Crystal, Symmetry, Case, Method, Remark, Result
O-terminated diamond(111) with a Pd5B2 overlayer, -, -, ML-r2SCAN with HSE06 band edges, this method failed a lab check, Schottky barrier height for electrons 3.35 eV
"tetragonal MnIr(110) on hexagonal BeO(11-20), fit 4", -, -, ML-r2SCAN+rVV10 with HSE06 band edges, this method failed a lab check, Schottky barrier height for electrons 5.12 eV
Ba9Ga4, "I4/m, #87", (1 1 0) surface, ML-r2SCAN, -, specific surface energy 0.40 J/m²
melt-quenched amorphous Ti0.64Ge0.28Al0.08O1.96, -, -, ML-r2SCAN, a learned potential made the glass, ε(0) 17.7
Bi(0001)/NaCl(001) interface, -, -, ML-r2SCAN+rVV10, this method failed a lab check, work of separation 0.21 J/m²
Si0.9375Ge0.0625/In0.4375Ga0.5625P on Ge(001), -, -, ML-HSE06 + spin-orbit coupling, this method failed a lab check, conduction band offset Ec(In0.4375Ga0.5625P) − Ec(Si0.9375Ge0.0625) 0.78 eV
P63/mmc MgMoN2(0001) on I41/a CaZnF4(001), -, -, ML-r2SCAN+rVV10, this method failed a lab check, work of separation 1.69 J/m²
Ge(001) with a Mo3Si overlayer, -, -, ML-r2SCAN with HSE06 band edges, this method failed a lab check, Schottky barrier height for electrons 0.58 eV